Estimates, from a fitted model

# ML-estimated thermal conductivity κ [W/m·K]; ML-estimated ΔH_f [eV per atom]; ML-estimated polycrystalline shear modulus [GPa]
GaN₀.₉₆O₀.₀₄ 71 -0.76 113
Ca₀.₉Tb₀.₁ 43 -0.04 8.7
Cs3Ag0.9Cu0.1Sb4Se8 0.39 -0.64 10.3
tetragonal LiY₀.₂Lu₀.₈F₄ (I4₁/a) 4.0 -4.0 35.5
CeAs₁₂S₄ 1.5 -0.37 18.7
Tb2Y2Lu2Si6O21 3.8 -3.6 64
NdDyS₃ 1.5 -2.3 37.6
HfNiSb 11 -0.67 59